Values estimated by a neural network for materials that may not exist.

a-Te16Se84 by ML-r2SCAN+rVV10 (remark: a learned potential made the glass) => formation energy relative to the pure elements 0.1 eV/atom
VInAs2O9 (space group P-6c2) by ML-DFT-r2SCAN => high-frequency dielectric constant 3.7
Ti6Nb2N8Te(0 0 1) surface (space group Cmmm) by ML-DFT-r2SCAN => specific surface energy 0.1 J/m2
Mg2PN3 (100) (Cmc21)/molybdenum ditelluride (0001) (P63/mmc), coincidence cell 2 by ML-r2SCAN+rVV10 (remark: this method failed a lab check) => work per unit area to separate the interface into two free surfaces 0.5 J/m2
P21/c Pt5Se4(001) on P63/mmc MgMoN2(0001), fit 3 by ML-r2SCAN+rVV10 with HSE06 band edges (remark: this method failed a lab check) => n-SBH 1.5 eV
Co2WRe3(0001) surface (space group R-3m) by ML-DFT-r2SCAN => specific surface energy 3.0 J/m2
K5Au3Cu4O12 (space group P-62m) by ML-DFT-r2SCAN => shear modulus μ 18 GPa
P42/mnm TaO2(100) on Pmn21 Cu2HgSiS4(010) by ML-r2SCAN+rVV10 with HSE06 band edges (remark: this method failed a lab check) => n-SBH 0.4 eV